Surrogate-model predictions

Q: What does estimated HSE give for Zr_Hf-P_Hf in polar orthorhombic HfO2 (space group Pca21) (remark: shallow levels aren't counted)?
A: The (+1/-1) thermodynamic transition level below the conduction band edge is 1.88 eV.

Q: What does ML-estimated HSE give for Sb_Ga-Mo_Ga in beta-Ga2O3 (remark: shallow levels aren't counted)?
A: The (+5/+4) thermodynamic transition level below the conduction band edge is 3.48 eV.

Task: estimate the ML-predicted HSE result for Ca_La-Be_La in rhombohedral LaAlO3 (remark: shallow levels aren't counted).
Answer: (-2/-4) thermodynamic transition level below the conduction band edge 0.02 eV